Machine-learning estimates for known or invented materials (not simulated directly):

NiCu4P2 (I4/m) | ML-r2SCAN+rVV10 | plasma frequency 3.9 eV
IrGa on 3C-SiC(110) | ML-r2SCAN with HSE06 band edges (remark: this method failed a lab check) | electron barrier 0.7 eV